Estimates, from a fitted model

compound | ML-estimated volume per atom [Å³]
La-Cu-Ca compound La11Cu4Ca9 | 36.5
KSbAs2Se6 | 28.0
strontium gallium arsenide (Sr5Ga4As6) (Pmmn) | 26.3
lithium thallium antimonide (Li6TlSb4) (C2/c) | 21.9
Li3H2ReO6 | 11.35
K3CoC6O6 | 16.41
Y2ZnTe2S2O14 | 13.62
CaFeBrO2 | 17.53
titanium hafnium telluride (Ti0.2Hf0.8Te2) | 29.0
rubidium sodium selenide (RbNaSe) | 30.8
(NH4)2PtF6 | 8.85
TlFe5Te8 | 23.9
Eu2SiB2O8 | 10.46
NaH5C6PGa3 | 14.10
Sr4Ge20Te3 | 23.8
Pr4S3O10F6 | 13.54
Cs2CuBrCl3 | 32.7
Rb3Tm2O4Br13 | 30.7
Co5P | 11.08
YbNd2I2ClO9 | 16.18
CaCeN2 | 15.69
SbPbF7 | 14.04
europium nickel carbide (EuNiC) | 16.31
CsBa2Sr2Se2O2 | 28.8
Li14Cu18GeI6N2 | 16.76
TlC4N3.99B0.01H2 (C2/c) | 15.33
PH4ClO4 | 11.59
Co2SeZr | 14.59
barium magnesium sulfide (BaMgS2) | 25.4
CeIrB2 | 13.50
Ti4Al0.99In0.01N3 (P63/mmc) | 11.33
Ag5AsS4 (Cmc21) | 20.4